Task: estimate the ML-DFT-r2SCAN result for Sr2AuGe2 in C2/m.
Answer: enthalpy of formation -0.74 eV per atom

Q: What does ML-r²SCAN and r²SCAN+rVV10 give for GeP2S6 in #120?
A: The ε(0) is 8.6.

Q: What does ML-r²SCAN+rVV10 give for a (110)-oriented surface of lithium nitrate in #212?
A: The surface energy per unit area is 0.27 J m⁻².

Q: What does an ML model of a dielectric-dependent hybrid+SOC give for the LaAl0.75Ga0.25O3/BaTi0.75Ge0.25O3 interface on SrTiO3(001) (remark: this method failed a lab check)?
A: The valence band offset Ev(LaAl0.75Ga0.25O3) − Ev(BaTi0.75Ge0.25O3) is -0.15 eV.

Task: estimate the ML-r²SCAN+rVV10 with HSE06 band edges result for the pyroxene-type BiGaO3(001)/orthorhombic MgSiN2(100) interface.
Answer: valence band offset Ev(BiGaO3) − Ev(MgSiN2) -0.03 eV

Task: estimate the ML-r²SCAN+rVV10 with HSE06 band edges result for Ta(110) on In2O3(110) (bixbyite structure).
Answer: φBn -0.61 eV

Task: estimate the ML-DFT-r2SCAN result for ordered Ba0.5Sr0.5LiTeF in #99.
Answer: effective mass of electrons 0.49 m_e

Task: estimate the ML-r²SCAN+rVV10 result for cubic C(111) grown on tetragonal InGaSb2(100) [zincblende (110)] (remark: this method failed a lab check).
Answer: work of separation 2.94 J m⁻²

Q: What does ML-r²SCAN on a learned potential's paths give for Bi migration by the vacancy mechanism in Bi2GeSe4 in R3m (charge: 1, path: the easiest)?
A: The migration energy is 1.16 eV.

Task: estimate the ML-DFT-r2SCAN result for a (11-23)-oriented surface of Mg2Ni3Si in #166.
Answer: work function φ 4.23 eV

Task: estimate the ML model of a dielectric-dependent hybrid+SOC result for the β-Al0.75Ga1.25O3/β-Al1.25Ga0.75O3 interface on β-Al1.25In0.25Ga0.5O3(010) (remark: this method failed a lab check).
Answer: conduction band offset Ec(β-Al1.25Ga0.75O3) − Ec(β-Al0.75Ga1.25O3) 0.53 eV

Task: estimate the ML-DFT-r2SCAN result for GaLaNi2 in #65.
Answer: bulk modulus K 101 GPa

Task: estimate the ML-r²SCAN+rVV10 result for LaUO2 in P21/m.
Answer: enthalpy of formation -2.94 eV per atom

Task: estimate the ML-DFT-r2SCAN result for Au3Ca on amorphous Al2O3 (remark: a learned potential made the glass; this method failed a lab check).
Answer: Φm,eff 3.75 eV

Task: estimate the ML-DFT-r2SCAN result for STe2Zr6 in #12.
Answer: shear elastic modulus 48.7 GPa

Task: estimate the ML-DFT-r2SCAN result for amorphous Si87Sr7Al6 oxide (remark: a learned potential made the glass).
Answer: per-atom formation energy -2.96 eV per atom